Estimates, from a fitted model

# ML-estimated longitudinal sound velocity v_L [km/s]
Mg₂Si₀.₄₄Ge₀.₁₃₇₅Sn₀.₄₁₂₅Bi₀.₀₁ (Fm3̄m, No. 225): 5.9
Ba₁₄Zn₃Sb₆As₈Ge₂: 3.5
BaZn(CO3)2: 5.0
Na0.75Li0.25: 3.5
Y₂Co₇: 4.9
RbAgS₄: 3.0
Y0.04Ho0.96: 3.1
BaErAgSe₃ (Cmcm, No. 63): 3.6
Eu6Ge2Mo6Pb2O33: 4.9
Mg1.5Zn0.5Si0.49Ge0.5Bi0.01: 6.1
chalcopyrite MgGeSb₂: 4.0
Ti₅BAs₂: 7.0
CS: 2.8
Sr₃B₂(SiO₄)₃ (Ia3̄d, No. 230): 7.4
ZnSc₄As₄O: 5.3
Mg₇B₃: 7.4
Zr₁.₀₅₂₈Tm₀.₀₆₇₂Ir₀.₉₈Sb₀.₉: 4.7
MoMg₂P₁₂: 7.0
LiBi₆AlGe₂: 2.7
Cr₂Ru (Pbcn, No. 60): 6.0
Te₆I₂O₁₁ (Cmcm, No. 63): 3.3
Ga₃Ge₂Sb₇Te₁₇: 3.0
EuBr₃ (europium tribromide): 2.6
Si₂CO: 9
Ba₀.₈Sr₀.₂: 2.3
Ce₆Cu₂Ge₇: 4.3
Mn₂InC (P6₃/mmc, No. 194): 5.0
Sr₀.₃Ca₀.₇Fe₂As₂: 4.3
ZnTiNi₂Ge₂ (F4̄3m, No. 216): 5.6
Fe₁.₀₁Se₀.₇Te₀.₃: 3.2
HoNi₄P₂ (P4₂/mnm, No. 136): 5.8
Nb₀.₀₄₉₂Ti₀.₇₇₀₈Ta₀.₁S₁.₀₈: 6.4